Machine-learning estimates, not calculations

zinc-blende ZnS in F-43m, P substituting for S paired with the Ni_i defect at nearest-neighbour distance by ML-estimated HSE06 → binding energy (positive if they attract) (Fermi level at the valence band's top) 0.03 eV
molybdenite (MoS2) in P63/mmc, magnesium in place of one molybdenum atom paired with tungsten on the molybdenum site by ML-predicted HSE06 → binding energy (positive if they attract) (Mg_Mo(-3) + W_Mo(0) → Mg_Mo–W_Mo(-3)) -0.06 eV
zinc-blende SiC, Al on the Si sublattice adjacent to the Zn-on-Si substitution by ML-HSE06 → binding energy (positive if they attract) (Al_Si(-1) + Zn_Si(-1) → Al_Si–Zn_Si(-2)) -0.35 eV
2H-WSe2, complex of an interstitial Cu atom and In occupying one W site at nearest-neighbour separation by ML-estimated HSE06 → binding energy for In_W(-2) + Cu_i(+1) → In_W–Cu_i(-1) 0.89 eV
β-Si3N4, nearest-neighbor pair of a Na_i interstitial and a vacant silicon site by ML-HSE06 → stabilization energy of the pair in v_Si(-3) + Na_i(+1) → v_Si–Na_i(-2) 3.97 eV
wurtzite ZnO, Mg_Zn-C_i complex by ML-estimated HSE06 → binding energy with the Fermi level at mid-gap 0.08 eV
zinc-blende GaAs, complex of rhenium replacing a gallium atom and a hydrogen interstitial by ML-predicted HSE06 → pair binding energy (Re_Ga(0) + H_i(-1) → Re_Ga–H_i(-1)) 0.73 eV
m-HfO2, fluorine in place of one oxygen atom paired with tellurium at an oxygen site by ML-estimated HSE06 → E_B (neutral) 0.76 eV
HfZrO4 in Pc, As on Zr's site next to W on Zr's site, an ordered alloy by surrogate HSE06 → binding energy (positive if they attract) (between neutral defects) 0.86 eV
wurtzite AlN in P63mc, Te in place of one N atom beside S substituting for N by ML-predicted HSE06 → binding energy (positive if they attract) (S_N(+1) + Te_N(+1) → S_N–Te_N(+2)) -0.4 eV
diamond cubic Si, complex of a substitutional Cl dopant and interstitial vanadium by estimated HSE06 → binding energy (positive if they attract) (Cl_Si(0) + vanadium_i(+1) → Cl_Si–vanadium_i(+1)) 1.71 eV
α-Al2O3, Nb substituting for Al paired with an Y_Al substitution by surrogate HSE06 → binding energy with pair and constituents neutral 0.31 eV
zinc-blende ZnSe, complex of a selenium vacancy and a carbon interstitial by ML-predicted HSE06 → neutral-state association energy 1.71 eV
orthorhombic Si2N2O, C on Si's site next to S on N's site by surrogate HSE06 → binding energy associated with C_Si(0) + S_N(+1) → C_Si–S_N(+1) 1.14 eV
h-BN, complex of Ta substituting for B and interstitial Mn by ML-estimated HSE06 → energy lowering upon pairing, Ta_B(-2) + Mn_i(0) → Ta_B–Mn_i(-2) 3.1 eV
hafnon (HfSiO4), Al_Hf-As_Hf pair by ML-HSE06 → binding energy (positive if they attract) (Al_Hf(-1) + As_Hf(-1) → Al_Hf–As_Hf(-2)) -0.06 eV
monoclinic ZrO2, C on Zr's site next to S on O's site by surrogate HSE06 → binding energy (positive if they attract) (between neutral defects) 2.32 eV
In0.5Ga0.5As, with In and Ga in alternate (001) planes (the real alloy is mostly random), Hf_In-Zn_Ga complex by estimated HSE06 → binding energy (positive if they attract) (between neutral defects) 0.91 eV
wurtzite GaN, nearest-neighbor pair of an O_i interstitial and a Sn_Ga substitution by ML-estimated HSE06 → binding energy with pair and constituents neutral 0.66 eV
crystalline InGaZnO4, with Ga and Zn ordered in rows, nearest-neighbor pair of a cobalt atom at an interstitial site and substitutional fluorine on the oxygen sublattice by ML-predicted HSE06 → neutral complex dissociation energy -0.25 eV
rutile SnO2 in P42/mnm, complex of Ca at a site normally held by Sn and Ta on the Sn sublattice at nearest-neighbour separation by ML-estimated HSE06 → pair binding energy (Ca_Sn(-1) + Ta_Sn(+1) → Ca_Sn–Ta_Sn(0)) 0.99 eV
tungstenite (WS2) in P63/mmc, Cl on the S site paired with substitutional Zn on the W sublattice by surrogate HSE06 → binding energy (positive if they attract) (Cl_S(+1) + Zn_W(-1) → Cl_S–Zn_W(0)) 1.34 eV
quartz-type GeO2, nearest-neighbour pair of Sn occupying one Ge site and Hf on the Ge sublattice by estimated HSE06 → stabilization energy of the pair in Hf_Ge(0) + Sn_Ge(0) → Hf_Ge–Sn_Ge(0) -0.07 eV
zinc-blende SiGe, interstitial Cu immediately neighbouring P at a site normally held by Ge, an ordered alloy by surrogate HSE06 → binding energy (Fermi level at the valence band's top) -0.28 eV
β-Ga2O3 in C2/m, Mg_Ga-Sc_Ga pair by ML-predicted HSE06 → complex binding energy with E_F at the host's own trapped hole's level 0.11 eV
cubic CaF2, Sn substituting for Ca beside As in place of one Ca atom by ML-HSE06 → pair binding energy at total charge -1 1.24 eV
low quartz (SiO2), one Li atom in an interstitial position in the first coordination shell of an interstitial Na atom by ML-predicted HSE06 → equilibrium binding energy at mid-gap -1.1 eV
ZB InP, As_In-B_In pair by surrogate HSE06 → equilibrium binding energy at mid-gap 0.08 eV
cuprite (Cu2O), one N atom in place of a host O atom paired with a single Ta atom replacing Cu at nearest-neighbour distance by ML-HSE06 → binding energy at E_F = the valence band's top 1 eV
zinc-blende CdTe, As on Te's site next to C on Te's site by surrogate HSE06 → binding energy (positive if they attract) (between neutral defects) 0.52 eV
diamond-cubic Ge in Fd-3m, nearest-neighbor pair of substitutional Te on the Ge sublattice and As at a Ge site by estimated HSE06 → binding energy for all-neutral constituents 0.29 eV
rutile TiO2, N on O's site next to interstitial Be by surrogate HSE06 → pair binding energy at total charge +1 0.39 eV